Estimates for ideal, clean interfaces

We ran ML-r2SCAN+rVV10 on Co(0001) bonded to CaMoO4(112) (remark: this method failed a lab check: a work of adhesion's change between two substrates) and found that its interface separation energy is 0.9 J m⁻².

When the monoclinic MoO2(010)/β-Zr2N2S(0001) interface is calculated with ML-r2SCAN+rVV10 (remark: this method failed a lab check: work of separation), the work of separation per unit area is 1.1 J m⁻².